ML-DFT (r2SCAN) predicts that β-Mn-type Mo3Al2C has an average interband ε₂ between 800 and 2500 nm of 54.5.
ML-r²SCAN, against HSE06's band edges predicts that interstitial Al in AlTaS4 (Pbcn) has a depth ΔE of the deepest defect level from the closer of Ec and Ev of 0.254 eV.
ML-DFT (r2SCAN) predicts that Sr2Zn15In2 (R-3m) has an ε2^inter(0.75 eV) of 75.
ML-PBEsol+U gives CaMg3Sn2O8 (Cmmm) an index of refraction (n) of 1.91.